| crystal | symmetry | case | functional | remark | result |
|---|---|---|---|---|---|
| amorphous MgSnO$_3$/4H-SiC insulator-semiconductor interface | - | - | ML-r2SCAN with hybrid band edges | a learned potential made the glass; this method failed a lab check | electron injection barrier -1.40 eV |
| RuPO | P21/c | O vacancy | ML-r2SCAN with HSE06 band edges | further charges may be stable | (1+/0) level relative to the valence band maximum 0.43 eV |
| amorphous zinc tin zirconium germanium oxide (Sn/(Zn+Sn+Zr+Ge) = 0.29, Zr/(Zn+Sn+Zr+Ge) = 0.22, Ge/(Zn+Sn+Zr+Ge) = 0.15) | - | - | ML-r2SCAN+rVV10 | a learned potential made the glass | energy of formation from the elements -2.16 eV/atom |
| hexagonal Ce$_2$CoSi$_3$(21-30) surface | P6/mmm, No. 191 | - | ML-r²SCAN | - | E$_{vac}$ − E$_F$ 3.41 eV |